These calculated values have been blurred a little, so none is exact

* SnO, Co(i) [+1], tetragonal, unpaired electrons: 2: approximate r2SCAN diffusion barrier (within the (0 0 1) plane) 0.42 eV
* ZrO2 (space group P21/c), Au in interstitial configuration [+3], monoclinic: approximate HSE06 diffusion barrier (within the (1 0 0) plane) 3.71 eV
* GaN, F interstitial in charge state -1, wurtzite: approximate r2SCAN diffusion barrier (along [0 0 1]) 2.52 eV
* Sc2O3 (space group Ia-3), C on interstitial sites carrying total charge -2, bixbyite: approximate r2SCAN migration enthalpy (in all three dimensions) 2.19 eV
* SiC (space group F-43m), migration of interstitial phosphorus, 3C, charge +1, unpaired electrons: 2: approximate r2SCAN (remark: If the spin changes on the way, to 0 unpaired electrons, the barrier in HSE06 could be as low as 2.20 eV) energy barrier for diffusion (excluding formation) (in all three dimensions) 2.44 eV
* Cu2O, Ni atom at an interstitial site, q = 0, cuprite: approximate HSE06 (remark: At the highest saddle the closed shell isn't the lowest electronic state) migration barrier (in all three dimensions) 0.78 eV
* GeO2 (space group P3121), interstitially diffusing Pt in the 0 charge state, α-quartz: approximate r2SCAN hopping barrier for long-range diffusion (along [0 0 1]) 0.01 eV
* HfO2 (space group P21/c), interstitial argon diffusion, monoclinic, charge 0: approximate r2SCAN migration barrier (within the (1 0 0) plane) 2.19 eV
* diamond, Co_int in the +1 charge state, unpaired electrons: 2: approximate r2SCAN migration barrier (in all three dimensions) 0.72 eV
* rutile TiO2, W_Ti–V_Ti pair in charge state -2: approximate HSE06 kinetic barrier to long-range diffusion (along [0 0 1]) 1.84 eV
* zinc-blende ZnTe, interstitial Au carrying total charge +1: approximate r2SCAN (remark: The lowest form's or the saddle's largest moves, in the smaller cell and then in HSE06, add up to over 0.8 Å, so HSE06's value is less sure) hopping barrier for long-range diffusion (in all three dimensions) 0.31 eV
* GaAs, P(As) diffusing via V(As) [+1], zinc-blende: approximate r2SCAN migration barrier (in all three dimensions) 2.34 eV
* NiSi2 (space group Fm-3m), He in interstitial configuration, fluorite-type: approximate r2SCAN energy barrier for diffusion (excluding formation) (in all three dimensions) 3.51 eV
* bixbyite Y2O3, interstitial Pt carrying total charge +2: approximate r2SCAN migration enthalpy (in all three dimensions) 0.7 eV
* wurtzite ZnO, interstitial S atoms, q = +2: approximate r2SCAN migration energy (within the (0 0 1) plane) 1.13 eV
* MgO (space group Fm-3m), Ca(Mg) diffusing via V(Mg) in the -2 charge state, rock-salt: approximate r2SCAN migration enthalpy (in all three dimensions) 2.22 eV
* β-Si3N4, interstitial Sb with charge -1: approximate r2SCAN migration barrier (along [0 0 1]) 0.47 eV
* Si2N2O, Zn(i) [0], orthorhombic: approximate r2SCAN migration barrier (along [0 0 1]) 0.46 eV
* zinc-blende GaSb, Ru in interstitial configuration in the 0 charge state, unpaired electrons: 2: approximate r2SCAN (remark: The search reached its limit of time before it had tried every likely hop, so a lower path is likelier than usual) kinetic barrier to long-range diffusion (in all three dimensions) 1.28 eV
* AlN, Mn_i with charge +2, wurtzite, unpaired electrons: 5: approximate r2SCAN kinetic barrier to long-range diffusion (within the (0 0 1) plane) 0.69 eV
* Al2O3, diffusing P interstitials with charge +5, corundum: approximate r2SCAN (remark: r2SCAN's barrier changed by +0.91 eV from the smaller supercell to the larger, so it may not be converged in the cell's size) migration barrier (in all three dimensions) 3.21 eV
* Ge, He interstitial carrying total charge 0, diamond-cubic: approximate r2SCAN long-range migration barrier (in all three dimensions) 0.29 eV
* zircon, ZrSiO4, +2 state of W atom at an interstitial site, unpaired electrons: 2: approximate r2SCAN (remark: If the spin changes on the way, to 0 unpaired electrons, the barrier in r2SCAN could be as low as 0.99 eV; If the spin changes on the way, to 0 unpaired electrons, the barrier in HSE06 could be as low as 1.05 eV) migration barrier (along [0 0 1]) 1.62 eV
* Si (space group Fd-3m), 0 state of Sn_Si + V_Si complex, diamond-cubic: approximate HSE06 (remark: In r2SCAN, at the lowest form, the triplet lies only +0.04 eV from the closed shell before it relaxes, and it has a path only in the smaller cell) migration energy (in all three dimensions) 1.98 eV
* LaAlO3 (space group R-3c), Ag atom at an interstitial site carrying total charge +2, rhombohedral, unpaired electrons: 1: approximate HSE06 long-range migration barrier (in all three dimensions) 1.8 eV
* ZnSe (space group F-43m), migration of interstitial Br, zinc-blende, charge +1: approximate HSE06 rate-limiting migration barrier (in all three dimensions) 0.64 eV
* WSe2, 0 state of As atom at an interstitial site, bulk 2H, unpaired electrons: 1: approximate HSE06 energy barrier for diffusion (excluding formation) (within the (0 0 1) plane) 0.99 eV
* Ga2O3 (space group C2/m), P_int, q = +3, β-phase: approximate r2SCAN activation energy for migration (along [0 1 0]) 1.76 eV
* SiGe (space group F-43m), Sn_int [0], ordered zinc-blende: approximate r2SCAN migration barrier (in all three dimensions) 1.37 eV
* Nb, Nb-site Al with an adjacent Nb vacancy, bcc: approximate r2SCAN migration barrier (in all three dimensions) 1.1 eV
* cubic BN, He_i carrying total charge 0: approximate r2SCAN migration barrier (in all three dimensions) 2.54 eV
* TiSi2 (space group Fddd), Ga on Ti moving with a neighbouring V_Ti, C54: approximate r2SCAN kinetic barrier to long-range diffusion (along [1 0 -1]) 3.22 eV